Machine-learning estimates, not calculations

When Pm-3m HoRh(110) on Im-3m Li(100) is calculated with surrogate r2SCAN+rVV10, the work of separation W_sep is 1.67 J/m^2.
We ran surrogate r2SCAN+rVV10 on P63/mmc WS2(0001) covered by P-3m1 SrZn2P2(0001) and found that its work of separation W_sep is 0.36 J/m^2.
When Na(110) on Ta2C(01−12) (anti-CdI2 structure) is calculated with surrogate r2SCAN+rVV10 (remark: this method has passed no lab check, and failed one on pairs that react), the work of separation W_sep is 1.36 J/m^2.
We ran surrogate r2SCAN+rVV10 on Pnma ZrPtGe(100) on Pnma Cr3C2(001) and found that its work of separation W_sep is 4.07 J/m^2.
We ran surrogate r2SCAN+rVV10 on Fm-3m Ba2MgWO6(111) covered by I4/mcm Nb5Si3(101) (remark: this method failed a lab check: work of separation) and found that its work of separation W_sep is 2.17 J/m^2.
When ZrSi2(001) with an Ir(001) overlayer is calculated with surrogate r2SCAN+rVV10 (remark: this method has passed no lab check, and failed one on pairs that react), the work of separation W_sep is 4.87 J/m^2.
We ran surrogate r2SCAN+rVV10 on Pnma YF3(010) covered by Cmcm YSi(010) (remark: this method failed a lab check: work of separation) and found that its work of separation W_sep is 0.73 J/m^2.
When Pm-3m BaSnO3(100) covered by Fm-3m Pt(110) is calculated with surrogate r2SCAN+rVV10 (remark: this method failed a lab check: work of separation), the work of separation W_sep is 2.01 J/m^2.
We ran surrogate r2SCAN+rVV10 on P63/mmc WS2(0001) covered by Fddd TiSi2(010) (remark: this method failed a lab check: work of separation) and found that its work of separation W_sep is 0.42 J/m^2.
We ran surrogate r2SCAN+rVV10 on P63/mmc Mg(0001) on Pnma PdGe(101) and found that its work of separation W_sep is 2.11 J/m^2.
When I4/mmm Mn2Au(110) on Pnma TlAgTe(001) is calculated with surrogate r2SCAN+rVV10 (remark: this method failed a lab check: work of separation), the work of separation W_sep is 1.36 J/m^2.
We ran surrogate r2SCAN+rVV10 on I-4m2 KGa3(112) covered by P42/mnm RuO2(110) (remark: this method failed a lab check: work of separation) and found that its work of separation W_sep is 2.08 J/m^2.
When Im-3m Mo(110) covered by Fm-3m HfN(100) is calculated with surrogate r2SCAN+rVV10, the work of separation W_sep is 3.7 J/m^2.
We ran surrogate r2SCAN+rVV10 on I4/m Ba2CaWO6(110) covered by C2/m BiSe2(100) and found that its work of separation W_sep is 0.79 J/m^2.
We ran surrogate r2SCAN+rVV10 on Pmc21 ScAlN2(100) [wurtzite (11-20)] covered by Imm2 Cu2SnTe3(121) (remark: this method failed a lab check: work of separation) and found that its work of separation W_sep is 1.15 J/m^2.
We ran surrogate r2SCAN+rVV10 on P4/mmm Sr2Nb5O9(001) covered by Pm-3m LaB6(111) and found that its work of separation W_sep is 1.02 J/m^2.
We ran surrogate r2SCAN+rVV10 on P21/c MoO2(10-1) on Fm-3m Ag(110) and found that its work of separation W_sep is 0.91 J/m^2.
We ran surrogate r2SCAN+rVV10 on P21/m TaS3(10-2) covered by P4/mmm CuAu(110) and found that its work of separation W_sep is 0.8 J/m^2.
When R-3c AlF3(10-14) covered by Cmc21 BaMgF4(010) is calculated with surrogate r2SCAN+rVV10, the work of separation W_sep is 0.88 J/m^2.
When Fm-3m PbSe(110) covered by P63/mmc Sc2O2S(0001) is calculated with surrogate r2SCAN+rVV10, the work of separation W_sep is 0.44 J/m^2.
When R-3m Sb(0001) on Fm-3m Co(111) is calculated with surrogate r2SCAN+rVV10, the work of separation W_sep is 1.69 J/m^2.
When Fm-3m Ca(111) covered by Pm-3m Ni3Si(110) is calculated with surrogate r2SCAN+rVV10, the work of separation W_sep is 3.15 J/m^2.
When Fm-3m Pd(111) on R-3 ZnTiO3(10-14) is calculated with surrogate r2SCAN+rVV10 (remark: this method failed a lab check: work of separation), the work of separation W_sep is 1.29 J/m^2.
We ran surrogate r2SCAN+rVV10 on Fm-3m KI(110) covered by Pa-3 MgTe2(110) and found that its work of separation W_sep is 0.49 J/m^2.
We ran surrogate r2SCAN+rVV10 on Pnma PdGe(101) covered by I4/mmm ZrH2(101) and found that its work of separation W_sep is 2.22 J/m^2.
We ran surrogate r2SCAN+rVV10 on C2/m Ni3Sn4(100) on I4/mmm In(101) and found that its work of separation W_sep is 2.1 J/m^2.
We ran surrogate r2SCAN+rVV10 on Pm-3m NbO(100) covered by R-3m Bi(01-12) and found that its work of separation W_sep is 2.26 J/m^2.
We ran surrogate r2SCAN+rVV10 on R-3m Ca2AsI(10-14) covered by P42/mnm RuO2(110) (remark: this method failed a lab check: work of separation) and found that its work of separation W_sep is 1.93 J/m^2.
We ran surrogate r2SCAN+rVV10 on Cmcm CrB(111) covered by Pnma NiGe(011) and found that its work of separation W_sep is 2.93 J/m^2.
We ran surrogate r2SCAN+rVV10 on P2/c ScNbO4(110) covered by P-3m1 MgBe2N2(0001) and found that its work of separation W_sep is 0.76 J/m^2.
When R-3c InBO3(10-11) covered by P63/mmc Mg(0001) is calculated with surrogate r2SCAN+rVV10 (remark: this method failed a lab check: work of separation), the work of separation W_sep is 2 J/m^2.
When Immm Na2PtO2(011) covered by R-3c Ni3C(01-12) is calculated with surrogate r2SCAN+rVV10 (remark: this method failed a lab check: work of separation), the work of separation W_sep is 1.28 J/m^2.